Rough figures, taken from calculations and perturbed at random

[approximate HSE06] wurtzite GaN [P63mc], Be substituting for Ga next to the F interstitial (remark: Be_Ga–F_i can rearrange into a lower defect; F_i can rearrange into a lower defect): binding energy (positive if they attract) (Be_Ga(-1) + F_i(-1) → Be_Ga–F_i(-2)) = -0.53 eV